Properties predicted by machine learning for materials that may not exist (not calculations)

rhombohedral GdAl<sub>3</sub>Se<sub>3</sub>SO<sub>18</sub> (space group R-3c, No. 167) by ML-r2SCAN meta-GGA -> electronic part of the relative permittivity at the r²SCAN level 2.93